Predictions of a model fitted to DFT.

With ML-r2SCAN meta-GGA, we obtain for Ru2Si on GaP(001) an interface energy of 0.81 J/m².
With ML-r2SCAN meta-GGA, we obtain for Rh2Si on GaN(000-1) an interface energy of 1.81 J/m².
Calculations on a ZrIr₂ contact on AlSb(110) with ML-r2SCAN meta-GGA yield an interface energy of 0.64 J/m².
Calculations on BeCu on Ga2AsSb(001) with ML-r2SCAN meta-GGA yield an interface energy of 1.19 J/m².